compound & symmetry & system & method & remark & result \\
\hline
Pb$_4$MgS$_5$ & I4/m & S$_{\mathrm{Mg}}$ defect & ML-r2SCAN+rVV10 with HSE06 band edges & further charges may be stable & (+/0) defect level above the top of the valence band 0.09 eV \\
Ca$_3$CdTe$_4$ & P$\bar{4}$3m & N$_{\mathrm{Te}}$ defect & ML-r2SCAN+rVV10 with HSE06 band edges & further charges may be stable & (0/-) defect level above the top of the valence band 0.77 eV \\
hafnium monosilicide & Pnma & (210) surface plane & ML-r²SCAN & - & vacuum work function 4.20 eV \\
Y$_3$Fe$_8$W & R$\bar{3}$m & - & ML-r²SCAN & - & compression modulus 114 GPa \\
CuCrHf4O12 & P-1 & - & ML-r2SCAN+U & - & compression modulus 154 GPa \\
GaN(000$\bar{1}$) with a Ni$_4$B$_3$ overlayer & - & - & ML-r2SCAN with HSE06 band edges & this method failed a lab check & n-type SBH 0.44 eV \\
Pm-3m ScPd3(110) on Pnma Fe3C(110) & - & - & ML-r2SCAN+rVV10 & this method failed a lab check & work of separation W$_{sep}$ 3.75 J/m² \\
BiGa/a-SiO$_2$ & - & - & ML-r²SCAN & a learned potential made the glass & unrelaxed work of separation 0.07 J/m² \\
Ac$_7$Sc$_7$Si$_2$Se$_{24}$ & P321 & - & ML-r2SCAN+rVV10 & - & compression modulus 58 GPa \\
Na in the Ag matrix (T = 700 K) & - & - & ML-r²SCAN & - & grain boundary segregation free energy -0.24 eV \\
Rb$_2$TeMoSb$_2$O$_{12}$ & P2 & - & ML-HSE06 & - & estimated VBM–CBM gap 3.70 eV \\
Li in the Cu matrix (T = 400 K) & - & - & ML-r²SCAN & - & grain boundary segregation free energy -0.28 eV \\
SrO(100) (Fm$\bar{3}$m) grown on BaS(100) (Fm$\bar{3}$m) & - & - & ML-r2SCAN+rVV10 with HSE06 band edges & - & valence band offset ΔE$_v$ (positive if lower in BaS) -0.43 eV \\
crystalline CdCu/a-HfO$_2$ & - & - & ML-r²SCAN & a learned potential made the glass & unrelaxed work of separation 0.57 J/m² \\
Ti$_3$Pd$_4$As$_4$ & I$\bar{4}$2m & - & ML-r2SCAN and r2SCAN+rVV10 & - & ε$_∞$ 19.6 \\
melt-quenched amorphous Al$_{0.69}$Zr$_{0.2}$Hf$_{0.11}$O$_{0.66}$N$_{0.66}$ & - & - & ML-r2SCAN+rVV10 & a learned potential made the glass & ΔE$_{form}$ -2.35 eV/atom \\
ScPd$_5$Ga & P4/mmm & - & ML-r²SCAN & - & estimated VBM–CBM gap 0.00 eV \\
amorphous Hf77Al23 oxynitride with 34% N & - & - & ML-r²SCAN & a learned potential made the glass & static relative permittivity 20.3 \\
Cr(NH3)F3 & Aem2 & - & ML-r2SCAN+U+rVV10 & - & conduction-band effective mass 1.50 m_0 \\
KCaYF6 & P3 & (01-11) surface & ML-r²SCAN & - & surface formation energy 0.57 J/m² \\
MnO11PbPtSn3 & P-1 & - & ML-r²SCAN & - & formation energy per atom -1.56 eV/atom \\
Dy on 3C-SiC(110) & - & - & ML-r²SCAN & - & energy per unit interface area 0.79 J/m² \\
Cu$_3$HgMnSbO$_6$ & C2 & - & ML-r²SCAN & - & m$_h$* 5.2 m_0 \\
BaB4N5H & P21/c & N on H's site & ML-r2SCAN with HSE06 band edges & further charges may be stable & (0/-) defect level above the top of the valence band 3.12 eV \\